Formula & Space group & System & Functional & Result \\
\hline
La₁₄SO₂₄ & No. 43 & at T = 300 K & ML-r2SCAN meta-GGA & isotopically pure lattice thermal conductivity 2.1 W/(m K) \\
Ag₂InAlSe₄ & No. 82 & - & ML-r2SCAN+rVV10 & lattice contribution to the thermal conductivity at 300 K (directional average, single isotope per element, r2SCAN + BTE) 0.6 W/(m K) \\
SmMg6Bi4ClO13 & C2/c & at 300 K & ML-r2SCAN meta-GGA & isotopically pure lattice thermal conductivity 3.1 W/(m K) \\
Y2CuB2TeO10 & P-1 & at 300 K & ML-r2SCAN meta-GGA & isotopically pure lattice thermal conductivity 6 W/(m K) \\
Ag2TiS3 & P31m & at 300 K & ML-r2SCAN+rVV10 & isotopically pure lattice thermal conductivity 0.7 W/(m K) \\
SrAg₂TiS₄ & No. 4 & at T = 300 K & ML-r2SCAN+rVV10 & isotopically pure lattice thermal conductivity 0.5 W/(m K) \\
Ba₂NdFeO₅ & No. 4 & at T = 300 K & ML-r2SCAN meta-GGA & isotopically pure lattice thermal conductivity 1.1 W/(m K) \\
Be₁₅MnS₁₆ & No. 217 & - & ML-r2SCAN meta-GGA & lattice contribution to the thermal conductivity at 300 K (directional average, single isotope per element, r2SCAN + BTE) 50 W/(m K) \\
CsDyBeTe3 & Cmcm & temperature: 300 & ML-r2SCAN meta-GGA & lattice contribution to the thermal conductivity at 300 K (directional average, single isotope per element, r2SCAN + BTE) 1.0 W/(m K) \\
KRbIn₁₆Te₄As₁₄ & No. 2 & - & ML-r2SCAN+rVV10 & lattice contribution to the thermal conductivity at 300 K (directional average, single isotope per element, r2SCAN + BTE) 1.2 W/(m K) \\
YF3 & Cmcm & at 300 K & ML-r2SCAN meta-GGA & isotopically pure lattice thermal conductivity 6 W/(m K) \\
La₂InN₃ & No. 33 & at T = 300 K & ML-r2SCAN meta-GGA & isotopically pure lattice thermal conductivity 4 W/(m K) \\
Rh₂GeF₆ & No. 2 & at T = 300 K & ML-r2SCAN+U & isotopically pure lattice thermal conductivity 3.1 W/(m K) \\
Tl₈Pt₉Se₃O₁₆ & No. 4 & - & ML-r2SCAN+rVV10 & lattice contribution to the thermal conductivity at 300 K (directional average, single isotope per element, r2SCAN + BTE) 0.9 W/(m K) \\
Mg2SbAs3 & Cmc21 & - & ML-r2SCAN meta-GGA & lattice contribution to the thermal conductivity at 300 K (directional average, single isotope per element, r2SCAN + BTE) 9 W/(m K) \\
KHgCdCl5 & C2/c & at 300 K & ML-r2SCAN+rVV10 & isotopically pure lattice thermal conductivity 0.4 W/(m K) \\